Estimated by a model fitted to DFT

| Crystal | Method | Remark | Result |
|---|---|---|---|
| KSmS2 (0001) with a BaWO4 (101) overlayer | ML-r2SCAN+rVV10 | - | ideal work of separation (W_sep) 0.69 J m-2 |
| Li (110)/rock salt-type BaO (110) interface | ML-r2SCAN+rVV10 | this method failed a lab check: a work of adhesion's change between two substrates | separation work 1.22 J m-2 |
| KNdTe2 (10-14) with a Li (110) overlayer | ML-r2SCAN+rVV10 | this method failed a lab check: work of separation | ideal work of separation (W_sep) 0.7 J m-2 |
| Fd-3m ZrMo2(110) on P213 CoSi(110) | ML-r2SCAN+rVV10 | - | ideal work of separation (W_sep) 4.57 J m-2 |
| Pt2B (0001) with a Fe (111) overlayer | ML-r2SCAN+rVV10 | - | ideal work of separation (W_sep) 3.6 J m-2 |
| Rh2S3 (100) with a SrTiO3 (100) overlayer | ML-r2SCAN+rVV10 | - | ideal work of separation (W_sep) 0.81 J m-2 |
| PbSe (110) with a ThTe (110) overlayer | ML-r2SCAN+rVV10 | this method failed a lab check: work of separation | ideal work of separation (W_sep) 1.16 J m-2 |
| TiSi2 (001) (Cmcm) with a Co2MnGa (111) overlayer | ML-r2SCAN+rVV10 | - | ideal work of separation (W_sep) 4.27 J m-2 |
| SiC (110) (F-43m) with a LaMg2 (110) overlayer | ML-r2SCAN+rVV10 | this method failed a lab check: work of separation | ideal work of separation (W_sep) 3.02 J m-2 |
| I-42d AgAlSe2(101) on P-31m SrSb2O6(11-20) | ML-r2SCAN+rVV10 | - | ideal work of separation (W_sep) 1.34 J m-2 |
| TiO2 (112) (I4_1/amd) with a La2BiO2 (101) overlayer | ML-r2SCAN+rVV10 | this method failed a lab check: work of separation | ideal work of separation (W_sep) 1.51 J m-2 |
| BiOCl (001) with a MgAl2O4 (100) overlayer | ML-r2SCAN+rVV10 | - | ideal work of separation (W_sep) 0.82 J m-2 |
| FeAs2 (010) with a Si3Ge (110) [diamond structure (100)] overlayer | ML-r2SCAN+rVV10 | - | ideal work of separation (W_sep) 2.2 J m-2 |
| MnPt (101) with a MgAu (110) overlayer | ML-r2SCAN+rVV10 | - | ideal work of separation (W_sep) 2.5 J m-2 |
| MoSe2 (0001) with a VNi3 (001) overlayer | ML-r2SCAN+rVV10 | this method failed a lab check: work of separation | ideal work of separation (W_sep) 1.45 J m-2 |
| Im-3m V(110) on R-3 ZnGeO3(0001) | ML-r2SCAN+rVV10 | this method failed a lab check: work of separation | ideal work of separation (W_sep) 2.04 J m-2 |
| RbPrSe2 (0001) with a BP (100) overlayer | ML-r2SCAN+rVV10 | - | ideal work of separation (W_sep) 0.49 J m-2 |
| P3121 Se(10-10) on P4/nmm BiOF(001) | ML-r2SCAN+rVV10 | - | ideal work of separation (W_sep) 0.26 J m-2 |
| BaGeF6 (01-12) with a VN (100) overlayer | ML-r2SCAN+rVV10 | this method failed a lab check: work of separation | ideal work of separation (W_sep) 0.73 J m-2 |
| P42/mnm ZnF2(101) on P-3m1 MgO2H2(0001) | ML-r2SCAN+rVV10 | - | ideal work of separation (W_sep) 0.44 J m-2 |
| LuPd (111) with an YZn (100) overlayer | ML-r2SCAN+rVV10 | - | ideal work of separation (W_sep) 2.71 J m-2 |
| AgAlTe2 (110) with a LaGa2 (0001) overlayer | ML-r2SCAN+rVV10 | this method failed a lab check: work of separation | ideal work of separation (W_sep) 1.75 J m-2 |
| TiGe2 (001) with a CuTe (001) overlayer | ML-r2SCAN+rVV10 | - | ideal work of separation (W_sep) 0.64 J m-2 |
| P4/mbm Nb3B2(111) on R-3m Ti5Al2C3(0001) | ML-r2SCAN+rVV10 | - | ideal work of separation (W_sep) 4.69 J m-2 |
| ZrTe5 (010) with a Pt6Si5 (001) overlayer | ML-r2SCAN+rVV10 | - | ideal work of separation (W_sep) 0.83 J m-2 |
| Ag (110) with a Ni3P (110) overlayer | ML-r2SCAN+rVV10 | - | ideal work of separation (W_sep) 1.96 J m-2 |
| P42/mnm MoO2(101) on Pnma Ni2Si(001) | ML-r2SCAN+rVV10 | - | ideal work of separation (W_sep) 2.55 J m-2 |
| Pmmn Ag3Sn(100) on Pm-3m YZn(100) | ML-r2SCAN+rVV10 | - | ideal work of separation (W_sep) 2.32 J m-2 |
| Fm-3m Ir(111) on Pm-3m TmTl(111) | ML-r2SCAN+rVV10 | - | ideal work of separation (W_sep) 3.57 J m-2 |
| hexagonal CdS (0001)A with an Au (110) overlayer | ML-r2SCAN+rVV10 | this method failed a lab check: work of separation | ideal work of separation (W_sep) 1.31 J m-2 |
| PtCoO2 (11-20) with a Sr (10-10) overlayer | ML-r2SCAN+rVV10 | - | ideal work of separation (W_sep) 2.63 J m-2 |
| Rb3AuO (110) with a LaZn (110) overlayer | ML-r2SCAN+rVV10 | this method failed a lab check: work of separation | ideal work of separation (W_sep) 1.68 J m-2 |